According to ML-r2SCAN with HSE06 band edges, a Tm$_{Ba}$ center in orthorhombic Al$_{4}$BaO$_{7}$ [Pmn2$_{1}$] (optimal growth conditions for forming the defect) (remark: further charges may be stable) has a ΔH$_{f}$ (E$_{F}$ = E$_{VBM}$ + E$_{g}$/2) of 0.8 eV. At the ML-r2SCAN+rVV10 with HSE06 band edges level, Pt on I's site in IAlSb2 [I-42d] (in the growth that favours it most) (remark: further charges may be stable) shows a ΔH$_{f}$ (E$_{F}$ = E$_{VBM}$ + E$_{g}$/2) of 2.0 eV. According to ML-r2SCAN with HSE06 band edges, Al vacancy in BeAl2S4 [I-4] (in the growth that favours it most) (remark: further charges may be stable) has a ΔH$_{f}$ (E$_{F}$ = E$_{VBM}$ + E$_{g}$/2) of 2.6 eV. According to ML-r2SCAN with HSE06 band edges, a N$_{Se}$ center in trigonal Zn$_{2}$Sr$_{2}$O$_{2}$SeS [P3m1] (optimal growth conditions for forming the defect) (remark: further charges may be stable) has a ΔH$_{f}$ (E$_{F}$ = E$_{VBM}$ + E$_{g}$/2) of 2.1 eV. At the ML model of the study of a defect (r2SCAN, against HSE06's band edges) level, a Mg$_{Cu}$ center in triclinic CuAg$_{2}$PO$_{4}$ [P1] (remark: further charges may be stable) shows a defect formation energy at mid-gap under the most favorable growth conditions of 1.0 eV. At the ML-r2SCAN with HSE06 band edges level, Mg on W's site in Fe2WO6 [Pca21] (in the growth that favours it most) (remark: further charges may be stable) shows a ΔH$_{f}$ (E$_{F}$ = E$_{VBM}$ + E$_{g}$/2) of 3.6 eV. According to an ML model of the study of a defect (r2SCAN+rVV10, against HSE06's band edges), a Po$_{i}$ center in rhombohedral In$_{4}$HgAs$_{4}$Se [R3m] (remark: further charges may be stable) has a defect formation energy at mid-gap under the most favorable growth conditions of 2.0 eV. At the ML model of the study of a defect (r2SCAN, against HSE06's band edges) level, a P$_{Si}$ center in trigonal SiO$_{2}$ [P3$_{2}$21] (remark: further charges may be stable) shows a defect formation energy at mid-gap under the most favorable growth conditions of 0.1 eV. According to ML-r2SCAN with HSE06 band edges, a V$_{Pb}$ center in monoclinic La$_{2}$Pb$_{5}$S$_{8}$ [C2/m] (optimal growth conditions for forming the defect) (remark: further charges may be stable) has a ΔH$_{f}$ (E$_{F}$ = E$_{VBM}$ + E$_{g}$/2) of 0.1 eV. At the ML-r2SCAN with HSE06 band edges level, P vacancy in LiSnSiP3 [Cm] (in the growth that favours it most) (remark: further charges may be stable) shows a ΔH$_{f}$ (E$_{F}$ = E$_{VBM}$ + E$_{g}$/2) of 1.4 eV. According to an ML model of the study of a defect (r2SCAN, against HSE06's band edges), an As$_{O}$ center in cubic PaAlBa$_{2}$O$_{6}$ [Fm-3m] (remark: further charges may be stable) has a defect formation energy at mid-gap under the most favorable growth conditions of 4.5 eV. At the ML model of the study of a defect (r2SCAN+rVV10, against HSE06's band edges) level, a H$_{i}$ center in monoclinic Bi$_{4}$Ba$_{7}$O [C2/m] (remark: further charges may be stable) shows a defect formation energy at mid-gap under the most favorable growth conditions of 0.4 eV. At the ML-r2SCAN with HSE06 band edges level, a V$_{Al}$ center in hexagonal Al$_{3}$YC$_{3}$ [P6$_{3}$/mmc] (optimal growth conditions for forming the defect) (remark: further charges may be stable) shows a ΔH$_{f}$ (E$_{F}$ = E$_{VBM}$ + E$_{g}$/2) of 4.0 eV. At the ML-r2SCAN with HSE06 band edges level, a Lu$_{Mg}$ center in orthorhombic Mg$_{3}$LuYO$_{6}$ [P2$_{1}$2$_{1}$2$_{1}$] (optimal growth conditions for forming the defect) (remark: further charges may be stable) shows a ΔH$_{f}$ (E$_{F}$ = E$_{VBM}$ + E$_{g}$/2) of -0.9 eV. At the ML-r2SCAN with HSE06 band edges level, a Li$_{Ca}$ center in orthorhombic CaAlO$_{4}$B [Ccc2] (optimal growth conditions for forming the defect) (remark: further charges may be stable) shows a ΔH$_{f}$ (E$_{F}$ = E$_{VBM}$ + E$_{g}$/2) of 1.2 eV. At the ML-r2SCAN with HSE06 band edges level, interstitial H in CdBe2Se3 [Fdd2] (in the growth that favours it most) (remark: further charges may be stable) shows a ΔH$_{f}$ (E$_{F}$ = E$_{VBM}$ + E$_{g}$/2) of 2.0 eV. At the ML-r2SCAN with HSE06 band edges level, a Nb$_{Ti}$ center in tetragonal NbTiAlO$_{6}$ [P4$_{2}$nm] (optimal growth conditions for forming the defect) (remark: further charges may be stable) shows a ΔH$_{f}$ (E$_{F}$ = E$_{VBM}$ + E$_{g}$/2) of -0.6 eV. According to ML-r2SCAN with HSE06 band edges, an Ag$_{As}$ center in monoclinic Ir$_{2}$Ti$_{2}$SbAs [Pm] (optimal growth conditions for forming the defect) (remark: further charges may be stable) has a ΔH$_{f}$ (E$_{F}$ = E$_{VBM}$ + E$_{g}$/2) of 2.1 eV. At the ML-r2SCAN with HSE06 band edges level, a V$_{O}$ center in rhombohedral WMgBa$_{2}$O$_{6}$ [R-3] (optimal growth conditions for forming the defect) (remark: further charges may be stable) shows a ΔH$_{f}$ (E$_{F}$ = E$_{VBM}$ + E$_{g}$/2) of -1.1 eV. According to ML-r2SCAN+rVV10 with HSE06 band edges, a Hg$_{Ga}$ center in trigonal Mo$_{3}$HgGa$_{2}$S$_{9}$ [P3m1] (optimal growth conditions for forming the defect) (remark: further charges may be stable) has a ΔH$_{f}$ (E$_{F}$ = E$_{VBM}$ + E$_{g}$/2) of 1.0 eV. According to ML-r2SCAN with HSE06 band edges, a H$_{i}$ center in cubic BeSe [F-43m] (optimal growth conditions for forming the defect) (remark: further charges may be stable) has a ΔH$_{f}$ (E$_{F}$ = E$_{VBM}$ + E$_{g}$/2) of 2.6 eV. According to ML-r2SCAN with HSE06 band edges, a H$_{i}$ center in tetragonal Sc$_{2}$Co$_{2}$O$_{7}$ [I4$_{1}$/a] (optimal growth conditions for forming the defect) (remark: further charges may be stable) has a ΔH$_{f}$ (E$_{F}$ = E$_{VBM}$ + E$_{g}$/2) of 0.3 eV. According to an ML model of the study of a defect (r2SCAN, against HSE06's band edges), a Na$_{i}$ center in tetragonal ScPO$_{4}$ [I4$_{1}$/amd] (remark: further charges may be stable) has a defect formation energy at mid-gap under the most favorable growth conditions of 2.3 eV. According to ML-r2SCAN with HSE06 band edges, an O$_{i}$ center in rhombohedral LuNd$_{3}$O$_{6}$ [R-3] (optimal growth conditions for forming the defect) (remark: further charges may be stable) has a ΔH$_{f}$ (E$_{F}$ = E$_{VBM}$ + E$_{g}$/2) of 0.3 eV.